Neural-network predictions for possibly hypothetical materials (not first-principles results):

ML-r2SCAN gives ZnTaNi2 in Pmc2_1, no. 26 a DOS at the Fermi level of 0.594 per eV per atom.
ML-r2SCAN+U predicts that V3O2F6 in P-1, no. 2 has a magnon bandwidth of 150 meV.